Rough figures, taken from calculations and perturbed at random

## HfZrO4 (space group Pc), Al on Zr's site next to W on Hf's site, an ordered alloy
approximate HSE06 results
complex binding energy, Al_Zr(-1) + W_Hf(-1) → Al_Zr–W_Hf(-2): 0.34 eV

## HfO2, diffusing P interstitials in the +5 charge state, polar orthorhombic
approximate HSE06 results
energy barrier for diffusion (excluding formation) (along [0 0 1]): 1.43 eV

## wurtzite GaN (space group P63mc), nearest-neighbour configuration of Sc at a site normally held by Ga and In substituting for Ga
approximate HSE06 results
complex binding energy with E_F at the conduction band's bottom: 0.22 eV

## w-AlN, nearest-neighbor pair of an extra, interstitial N atom and Zr in place of one Al atom
approximate HSE06 results
transition level for 0/-2 relative to the VBM: 4.51 eV

## Si-I, nearest-neighbour configuration of substitutional Ge on the Si site and Pt substituting for Si
approximate HSE06 results
transition level below conduction band (+1/0): 1.32 eV

## InGaZnO4 (space group P2/m), substitutional Al on the Ga site immediately neighbouring an interstitial H atom, an ordered alloy
approximate HSE06 results
binding energy (positive if they attract) (between neutral defects): 0.17 eV

## 4H-SiC, vacancy of Si next to interstitial O
approximate HSE06 results
remark: v_Si–O_i(0) can rearrange into a lower defect; v_Si–O_i can rearrange into a lower defect
+1/0 charge-state transition energy above the VBM: -0.07 eV

## α-quartz SiO2, hydrogen atom at an interstitial site beside tin substituting for silicon
approximate HSE06 results
binding energy associated with Sn_Si(0) + H_i(0) → Sn_Si–H_i(0): 1.85 eV

## Al2O3, interstitially diffusing Ge in charge state +4, corundum
approximate HSE06 results
migration barrier (in all three dimensions): 3.36 eV

## zinc-blende ZnTe, Br interstitial with charge -1
approximate r2SCAN results
long-range migration barrier (in all three dimensions): 0.74 eV

## cubic Sc2O3 (space group Ia-3), Sc vacancy paired with a H atom at an interstitial site
approximate HSE06 results
complex binding energy with E_F at the conduction band's bottom: -0.52 eV

## m-ZrO2, 1NN complex of substitutional Ga on the Zr site with Cl at a site normally held by O
approximate HSE06 results
remark: the host may rearrange around Cl_O–Ga_Zr(+4)
E(+4/0) − E_VBM: 1.15 eV

## beta-Ga2O3, Be on Ga's site next to Ge on Ga's site
approximate HSE06 results
neutral-state association energy: 3.04 eV

## hexagonal La2O3 (space group P-3m1), complex of Hf replacing a La atom and a Si atom occupying a La site
approximate HSE06 results
remark: the host may rearrange around Hf_La–Si_La(+4)
defect-pair binding energy for Hf_La(+1) + Si_La(+1) + 2 h⁺ → Hf_La–Si_La(+4): 0.75 eV

## rutile TiO2, Y on Ti moving with a neighbouring V_Ti in charge state -5
approximate r2SCAN results
remark: The guest and the vacancy have formal charges of one sign, so they may repel, and be kept together only by the definition
migration barrier (along [0 0 1]): 1.85 eV

## C (space group Fd-3m), nearest-neighbor pair of a H_i interstitial and As replacing a C atom
approximate HSE06 results
binding energy when E_F lies at the conduction band's bottom: 0.74 eV